Rough figures, taken from calculations and perturbed at random.

Entry for the Se-on-P substitutional defect at the interface of In0.5Al0.5P on (001)-oriented In0.5Ga0.5P (1.55 x 10^14 cm^-2): approximate DFT-r2SCAN segregation energy E_seg from the In0.5Ga0.5P interior = about 0.1 eV.
The complex binding energy (> 0 is attractive) for neutral pair from neutral constituents that approximate DFT-HSE06 assigns to the Ti-vacancy pair (Ti_Hf–V_O) in monoclinic HfO2 (#14) is about 0.8 eV.
We consider TiN(001)/tetragonal zirconia-structured HfO2(101) (remark: this method failed a lab check: a work of adhesion's change between two substrates), for which the approximate r²SCAN+rVV10 work of separation is 2.15 J m-2.
With approximate r²SCAN+rVV10 with HSE06 band edges, the valence band offset of the film with respect to the substrate for cubic CaTe(100)/tetragonal ZrO2(001) is 3.6 eV.
The short answer is that the approximate r²SCAN (VASP, relaxed, force limit: 0.01) change in electron Schottky barrier height for wide sample 9 of the a-Ti0.50(Si,Ge)0.50/Si0.5Ge0.5 interface with the Ge atom at film site 5 replaced by B (coordination shell of 2 Ti, 2 Ge and 2 Si) is about 0.12 eV.
The approximate DFT-HSE06 number for the segregation energy E_seg from the Si0.5Ge0.5 interior of the Cu interstitial at the interface between Si0.5Ge0.5 and the Si(110) substrate (1.19 x 10^14 cm^-2) (remark: the alloy is an ordered stand-in) is about -0.1 eV.
If you need the free energy of grain boundary segregation for Rh with H in solid solution (750 K), approximate DFT-r2SCAN gives -0.29 eV.
For the unrelaxed work of adhesion for Co on top of a-ZrO2 (remark: a learned potential made the glass), the approximate DFT-r2SCAN value is 2.2 J m-2.
Note on a Ru (10-15) grain boundary with interstitial S at site 3 and substitutional O at the loose site: E_seg per defect with approximate r²SCAN (VASP, on a learned potential's structure, coarse mesh) is -1.58 eV.
Evaluating the change in electron Schottky barrier height for the Ga-for-Si substitution in layer 2 of a-Ti0.50(Si,Ge)0.50/Si0.5Ge0.5 interface sample 9 (site 1, NN: 2 Ge + 2 Si) with approximate r²SCAN (VASP, relaxed) gives about 0.3 eV.
